Machine-learning estimates, not calculations

Formula  Method  Separation work [J m-2]
orthorhombic DyCl₃ (001)/tetragonal PrOI (001)  ML-estimated r²SCAN+rVV10  0.3